compound & space group & case & theory & remark & result \\
\hline
R-3m NaTmS2(0001)/P4_2/mnm SnO2(101) interface & - & - & ML-r2SCAN+rVV10 with HSE06 band edges & 4f levels left out & valence band offset Ev(NaTmS2) − Ev(SnO2) 2.83 eV \\
pyrochlore-type La2Zr2O7 & - & cerium dopant on a lanthanum site (Ce_{La}) & ML-HSE06 & further charges may be stable & (0/+1) charge transition level above the VBM 2.49 eV \\
Cm InGa3N4(010) [wurtzite (11-20)] on R-3m CaCN2(01-12) & - & - & ML-r2SCAN+rVV10 with HSE06 band edges & - & valence band offset Ev(InGa3N4) − Ev(CaCN2) 0.42 eV \\
rubidium praseodymium bismuth sulfide Rb2PrBiS4 & Cm, No. 8 & (120) facet & ML-r2SCAN+rVV10 & 4f levels left out & IP 4.53 eV \\
C13H22N2O2 & P-1 & at 300 K & ML-r2SCAN & - & κ_lat without phonon-isotope scattering 1.50 W/m·K \\
Co5Pd4 intermetallic & I4/mmm, No. 139 & - & ML-r2SCAN & - & formation energy from the elements 0.04 eV/atom \\
Ga24Ge30Sb9S37 glass & - & - & ML-r2SCAN+D3 & a learned potential made the glass & formation energy -0.29 eV/atom \\
Hf2SnPbF12 & P-1 & - & ML-r2SCAN & - & K0 32.6 GPa \\